Estimated by a model fitted to DFT

ML-predicted r2SCAN+rVV10 gives a dirhodium phosphide (111) [Fm-3m]/silver selenate (001) [Fddd] junction (remark: this method failed a lab check: work of separation) a work of interfacial separation of 1.27 J/m^2. ML-predicted r2SCAN+rVV10 gives a cuprous ferrite (01-12) [R-3m]/germanium telluride (100) [Fm-3m] junction a work of interfacial separation of 0.6 J/m^2. ML-predicted r2SCAN+rVV10 predicts that Hf(0001) on PtCoO2(01−12) (delafossite structure) (remark: this method has passed no lab check, and failed one on pairs that react) has a work of separation (WoS) of 4.46 J/m^2. ML-predicted r2SCAN+rVV10 predicts that a tantalum arsenide (103) [I41md]/silver(111) [Fm-3m] junction has a work of interfacial separation of 1.53 J/m^2. ML-predicted r2SCAN+rVV10 gives a zirconium digermanide (001) [Cmcm]/dicalcium stannide (001) [Pnma] junction (remark: this method failed a lab check: work of separation) a work of interfacial separation of 1.42 J/m^2. ML-predicted r2SCAN+rVV10 gives a calcium metaniobate (100) [Pbcn]/Ge2ON2(100) [Cmc21] junction a work of interfacial separation of 1.55 J/m^2. ML-predicted r2SCAN+rVV10 predicts that C2/m CoGe(110) on P4/mmm TiAl(101) has a work of interfacial separation of 3.95 J/m^2. ML-predicted r2SCAN+rVV10 predicts that a Nb6C5(110) [C2/m]/strontium nitride iodide (0001) [R-3m] junction (remark: this method failed a lab check: work of separation) has a work of interfacial separation of 0.59 J/m^2. ML-predicted r2SCAN+rVV10 gives a gallium arsenide (110) [F-43m]/Mg2NF(001) [I41/amd] junction a work of interfacial separation of 0.5 J/m^2. ML-predicted r2SCAN+rVV10 predicts that a sodium(100) [Im-3m]/magnesium sulfide (100) [Fm-3m] junction (remark: this method failed a lab check: work of separation) has a work of interfacial separation of 0.39 J/m^2. ML-predicted r2SCAN+rVV10 predicts that a trinickel phosphide (100) [I-4]/ZrRh3(100) [Pm-3m] junction has a work of interfacial separation of 4.01 J/m^2. ML-predicted r2SCAN+rVV10 gives a TaIr3(100) [Pm-3m]/bismuth germanate (100) [I-43d] junction (remark: this method failed a lab check: work of separation) a work of interfacial separation of 1.99 J/m^2. ML-predicted r2SCAN+rVV10 predicts that a tantalum carbide (100) [Fm-3m]/potassium tetrachloropalladate(II) (001) [P4/mmm] junction (remark: this method failed a lab check: work of separation) has a work of interfacial separation of 0.3 J/m^2. ML-predicted r2SCAN+rVV10 predicts that P4/mmm TaRu(110) on I41/amd Mo2N(001) has a work of interfacial separation of 4.52 J/m^2. ML-predicted r2SCAN+rVV10 gives Zr(0001) on Ni2Si(101) (Co2Si structure) (remark: this method has passed no lab check, and failed one on pairs that react) a work of separation (WoS) of 4.35 J/m^2. ML-predicted r2SCAN+rVV10 gives a NbPd3(101) [I4/mmm]/molybdenum dioxide (10-1) [P21/c] junction a work of interfacial separation of 3.15 J/m^2. ML-predicted r2SCAN+rVV10 gives Ce(111) on TaN(110) (rock salt structure) (remark: this method has passed no lab check, and failed one on pairs that react) a work of separation (WoS) of 3.88 J/m^2. ML-predicted r2SCAN+rVV10 predicts that a ditantalum nitride (0001) [P-31m]/iridium oxide (110) [P42/mnm] junction has a work of interfacial separation of 5.35 J/m^2. ML-predicted r2SCAN+rVV10 predicts that P63/mmc VP(10-10) on Pm-3m HfRu(110) has a work of interfacial separation of 3.52 J/m^2. ML-predicted r2SCAN+rVV10 gives a Sr2Ru3O10(100) [C2/m]/chrome carbide (001) [Pnma] junction a work of interfacial separation of 3.18 J/m^2. ML-predicted r2SCAN+rVV10 predicts that P4/mmm FeNi(100) on Pm-3m TmAu(110) has a work of interfacial separation of 3.56 J/m^2. ML-predicted r2SCAN+rVV10 predicts that a FeNi(100) [P4/mmm]/potassium chloride (110) [Fm-3m] junction (remark: this method failed a lab check: work of separation) has a work of interfacial separation of 0.68 J/m^2. ML-predicted r2SCAN+rVV10 predicts that a scandium dodecaboride (100) [Fm-3m]/calcium manganite (010) [Pnma] junction (remark: this method failed a lab check: work of separation) has a work of interfacial separation of 3.32 J/m^2. ML-predicted r2SCAN+rVV10 predicts that Pmmn TaNi3(001) on I4/mmm MoSi2(101) has a work of interfacial separation of 4.47 J/m^2. ML-predicted r2SCAN+rVV10 gives a GST(0001) [P-3m1]/zinc sulfide (10-10) [P63mc] junction a work of interfacial separation of 0.26 J/m^2. ML-predicted r2SCAN+rVV10 predicts that P63/mmc Li3As(0001) on Fd-3m Si(111) has a work of interfacial separation of 1.21 J/m^2. ML-predicted r2SCAN+rVV10 predicts that a titanium diselenide (0001) [P-3m1]/tin diselenide (0001) [P-3m1] junction (remark: this method failed a lab check: work of separation) has a work of interfacial separation of 0.28 J/m^2. ML-predicted r2SCAN+rVV10 predicts that C2/c Cu6Sn5(100) on R-3m PdCoO2(0001) has a work of interfacial separation of 3.67 J/m^2. ML-predicted r2SCAN+rVV10 gives P-3m1 CaMg2Bi2(10-11) on Cmce BaSiN2(010) a work of interfacial separation of 0.57 J/m^2. ML-predicted r2SCAN+rVV10 gives P-3m1 AgScSe2(0001) on F-43m GaAs(111)A a work of interfacial separation of 1.11 J/m^2. ML-predicted r2SCAN+rVV10 predicts that Cmc21 BaZnF4(010) on Fm-3m GeTe(100) has a work of interfacial separation of 0.33 J/m^2. ML-predicted r2SCAN+rVV10 predicts that Pm-3m VIr3(100) on P4/nmm CaHBr(001) (remark: this method failed a lab check: work of separation) has a work of interfacial separation of 0.78 J/m^2.